Estimates, from a fitted model

For each compound: ML-estimated Debye characteristic temperature [K]; ML-estimated polycrystalline Young's modulus [GPa]; ML-estimated highest phonon frequency [meV]; ML-estimated bulk modulus [gigapascals]; ML-estimated rigidity modulus [GPa]
SrCo0.7Ni1.3P2: 331 109 44.9 77 42.8
Na2Dy2Ti3O10: 533 197 105 149 79
Sc2YbIr5Si0.8Sb1.2: 267 205 46.3 200 78
Y7Ni22Pt: 353 163 35.7 140 59
ScRuIn: 293 141 32.9 119 53
CaSnAs: 239 64 29.2 44.0 25.3
LaAl2Si2 (P-3m1): 375 104 49.9 78 40.6
Co1.29Fe0.71CrGa: 407 195 32.6 181 72